Estimates for ideal, clean interfaces

| formula | method | remark | separation work [J/m2] |
|---|---|---|---|
| face-centered cubic Al(100)/rhombohedral MgB₉N(0001) | ML-r2SCAN+rVV10 | this method failed a lab check: work of separation | 2.2 |
| hexagonal WN(0001)/hexagonal WC(101̄0) | ML-r2SCAN+rVV10 | - | 6.3 |
| hexagonal AlB₂(0001)/4H SiC(0001)A | ML-r2SCAN+rVV10 | this method failed a lab check: work of separation | 4 |
| Pm-3m SrMnO3(100) on I4/mmm Sr2TiO4(001) | ML-r2SCAN+rVV10 | - | 3 |